Estimated by a model fitted to DFT

Compound, Symmetry, System, Theory, "Pairing energy (Fermi level at the valence band maximum, energy released on pairing) [eV]"
InGaZnO4, P2/m, "Hf on In's site next to Ti on Zn's site, an ordered alloy", estimated HSE06 hybrid DFT, -0.38